Surrogate-model predictions

RhSi (110) on Ti3SiC2 (0001) was studied in ML-estimated r2SCAN+rVV10, where its ideal work of separation (W_sep) equals 4.22 J m⁻².
cubic GeTe (100) on OsSi (100) was studied in ML-estimated r2SCAN+rVV10, where its ideal work of separation (W_sep) equals 2.18 J m⁻².
Within ML-estimated r2SCAN+rVV10, YPt2 (110) on FePt (001) is found to have an ideal work of separation (W_sep) of 3.56 J m⁻².
Within ML-estimated r2SCAN+rVV10, Cu3NbS4 (100) on BaMoO4 (001) is found to have an ideal work of separation (W_sep) of 0.83 J m⁻².